Properties predicted by machine learning for known or invented materials

With ML-HSE06 + SOC, we obtain for the interface of Ga0.0625Al0.9375As with AlP0.3125As0.6875 (substrate: GaAs0.5P0.5(001)) a predicted second layer's gap of 1.9 eV.
Calculations on rhombohedral Nb9CuP12Ir2S48O8 (R3) with ML-DFT (r2SCAN) yield a largest shear thickness coupling k2 of 1 %.
Calculations on CaMg2SbN (P4/mmm) with ML-DFT (r2SCAN) yield a transverse sound speed of 3.9 km/s.
With ML-r2SCAN+U, we obtain for monoclinic Bi4V2O11 (P2_1/c) an elastic constant (C11) of 96 GPa.
With ML-r2SCAN+rVV10, we obtain for NiAuSn2Bi4 (Pmn21) a Young's modulus of 44 GPa.
Calculations on SV5(PO4)6 (P1) with ML-r2SCAN+U yield an elastic constant (C66) of 51 GPa.
With ML-DFT (r2SCAN), we obtain for orthorhombic Mn8InSb2PtAu15 (Pmm2) a Poisson ratio of 0.40.
With ML-r2SCAN+rVV10, we obtain for face-centered cubic Ag(100) with an orthorhombic Cu3Sn(001) overlayer, coincidence cell 4 a contact potential of 0.3 eV.
Calculations on hexagonal NbPtZn (P-62m) with ML-DFT (r2SCAN) yield an absorption of a small sphere in water (700 to 1350 nm) of 3.3 μm²/μm³.
Calculations on monoclinic LaSm3Fe4O12 (Pm) with ML-r2SCAN+U (remark: 4f moments left out) yield a magnetisation of 0.00 T.
With ML-DFT (r2SCAN), we obtain for monoclinic Ga2TiS5 (P2_1) a volume of 22 Å³ per atom.
Calculations on monoclinic TaON(111) with a rhombohedral MgB9N(10-11) overlayer with ML-r2SCAN+rVV10 yield an interface dipole of 0.0 eV.